Estimated by a model fitted to DFT

{"compound": "quartz (SiO2)", "space_group": "P3221", "system": "substitutional C on the O sublattice paired with Ca replacing a Si atom", "method": "surrogate HSE06", "binding energy (positive if they attract) (between neutral defects) [eV]": 4.95}
{"compound": "rock-salt MgO", "system": "Al at a site normally held by Mg in the first coordination shell of interstitial N", "method": "ML-estimated HSE06", "pair binding energy for a Fermi level at the valence band's top [eV]": -0.74}
{"compound": "β-Si3N4", "system": "C_Si-Fe_Si pair", "method": "ML-HSE06", "binding energy (positive if they attract) (C_Si(0) + Fe_Si(-2) → C_Si–Fe_Si(-2)) [eV]": 0.75}
{"compound": "zinc-blende ZnTe", "system": "single Cu interstitial with substitutional C on the Te site as its nearest neighbour", "method": "surrogate HSE06", "binding energy (positive if they attract) (between neutral defects) [eV]": 2.65}